Estimated by a model fitted to DFT

According to estimated HSE06, W on Zr's site next to interstitial H in monoclinic ZrO2 (remark: shallow levels aren't counted) has a 0/-1 transition level relative to the CBM (downward) of 0.81 eV.
According to surrogate HSE06, the Zr_Hf-Na_i pair in monoclinic HfO2 (remark: shallow levels aren't counted) has a charge transition level (0/-1) below the conduction band minimum of 0.24 eV.
According to ML-predicted HSE06, Cr at an interstitial site next to Li at an interstitial site in wurtzite GaN (remark: shallow levels aren't counted) has a +4/+3 transition level relative to the CBM (downward) of 3.04 eV.